Machine-learning estimates, not calculations

## fcc Pt (100)/antiperovskite Ti3AlN (100) stack
surrogate r2SCAN+rVV10 results
W_sep: 5.49 J m⁻²

## Pm-3m Ti3InN(111) on Pbam Ru5Si3(010)
surrogate r2SCAN+rVV10 results
W_sep: 4.6 J m⁻²

## hexagonal MoN (10-10)/tetragonal MnGa (001) stack
surrogate r2SCAN+rVV10 results
W_sep: 4.11 J m⁻²

## CuPd (110)/orthorhombic perovskite-type YAlO3 (100)
surrogate r2SCAN+rVV10 results
remark: this method failed a lab check: a work of adhesion's change between two substrates
W_sep: 1.33 J m⁻²

## fcc Pt (100)/tetragonal Mo5Ge3 (100) stack
surrogate r2SCAN+rVV10 results
W_sep: 3.78 J m⁻²

## hexagonal Ru (0001)/hexagonal Ti (10-11) stack
surrogate r2SCAN+rVV10 results
W_sep: 5.49 J m⁻²

## tetragonal FePt (001)/cubic InSb (110) stack
surrogate r2SCAN+rVV10 results
remark: this method failed a lab check: work of separation
W_sep: 2.6 J m⁻²

## Im-3m W(111) on R-3m Pt2Te3(0001)
surrogate r2SCAN+rVV10 results
W_sep: 2.04 J m⁻²

## W (110)/CrB-type NbB (111)
surrogate r2SCAN+rVV10 results
remark: this method has passed no lab check, and failed one on pairs that react
W_sep: 5.25 J m⁻²

## fcc Cu (100)/hexagonal Nb5N6 (0001) stack
surrogate r2SCAN+rVV10 results
W_sep: 2.23 J m⁻²

## α-Ga (001)/PuBr3-type DyCl3 (010) stack
surrogate r2SCAN+rVV10 results
remark: this method failed a lab check: work of separation
W_sep: 0.3 J m⁻²

## C2/c BiO2(100) on Fm-3m CaO(100)
surrogate r2SCAN+rVV10 results
W_sep: 0.54 J m⁻²